{"formula": "Cd(CaF4N2S)2(SCaN)2·2H2O", "sg": "P-1", "xc": "ML-r2SCAN+rVV10", "remark": "without LO-TO splitting", "top optical phonon [cm-1]": 3591}
{"formula": "AlCo2Ni2Si6", "sg": "Cmm2", "xc": "ML-r2SCAN, quasi-harmonic to first order", "mean linear thermal expansion at 300 K by r2SCAN [10⁻⁶/K]": 9.2}
{"formula": "Al7LuN8", "sg": "Cm", "xc": "ML-DFT-r2SCAN", "electronic permittivity by r2SCAN": 4.57}
{"formula": "Cu2O3Ti", "sg": "Cm", "case": "V_Ti migration, ion charge: 3, path: the easiest", "xc": "ML-r2SCAN on a learned potential's paths", "migration barrier [eV]": 1.44}